Surrogate-model predictions

silicon, O occupying one Si site and one Co atom in an interstitial position on neighbouring sites; ML-estimated HSE06; fixed-charge binding energy (q = 0) 1.6 eV
monoclinic HfO2, Mo replacing a Hf atom next to a F interstitial; estimated HSE06; binding energy (positive if they attract) (Fermi level at mid-gap) 0.37 eV
monoclinic ZrO2, Si on the O sublattice as a nearest neighbour of the F_O substitutional defect; ML-predicted HSE06 (remark: shallow levels aren't counted); energy of the +5/+3 transition above the valence band top 2.69 eV
4H-SiC, W on Si's site next to interstitial F; surrogate HSE06 (remark: shallow levels aren't counted); E_C − ε(+3/+1) 3.1 eV